Estimates from a network trained on simulations for real and hypothetical materials (not calculations)

At the ML-r2SCAN+rVV10 level, Ba4Sb2O(001) [I4/mmm] on Cu3NbSe4(100) [P-43m] (remark: this method failed a lab check) shows a work of separation of 0.98 J/m2.
According to ML-HSE06, MnTe2O5 (011) (C2/c, no. 15) (from the bulk band edges) has a valence band maximum below the vacuum level of 5.51 eV.
According to ML-r²SCAN, BaNa3Si7Os6Pd8 (P-43m) has a bulk modulus K of 138 GPa.
At the ML-r²SCAN level, Ca6Sn2NH (Fm-3m, no. 225) shows an enthalpy of formation of -0.93 eV per atom.
According to ML-HSE06 + SOC, the interface of GaAs with In0.0625Al0.75Ga0.1875As0.5Sb0.5 on a (001) GaAs substrate (remark: this method failed a lab check) has a ΔE_v (GaAs relative to In0.0625Al0.75Ga0.1875As0.5Sb0.5) of -0.35 eV.
According to ML-r²SCAN, Fe3Sr on an a-SiO2 substrate (remark: a learned potential made the glass; this method failed a lab check) has an eWF of 2.96 eV.
According to ML-r²SCAN, Lu3Mn3Ga2Si (P-62m, no. 189) has an enthalpy of formation of -0.53 eV per atom.
At the ML-r²SCAN level, Al and Ni on each other's sites in Ni2Al3 (P-3m1, no. 164) (charge: 0) shows a close anti-site pair energy of 2.50 eV.